Machine-learning estimates, not calculations

ML-HSE06 run on zinc-blende ZnS, Nb atom occupying a Zn site next to Ta in place of one Zn atom finished: binding energy for all-neutral constituents = 0.65 eV